Machine-learning estimates, not calculations

ML-predicted HSE06 gives tungsten on the hafnium site next to tungsten substituting for hafnium in baddeleyite-type HfO2 a binding energy (positive if they attract) (W_Hf(-1) + W_Hf(-1) + e⁻ → W_Hf–W_Hf(-3)) of 0.33 eV.
estimated HSE06 predicts that Y on Al's site next to interstitial F in α-Al2O3 has a binding energy with the Fermi level at the conduction band's bottom of 0.7 eV.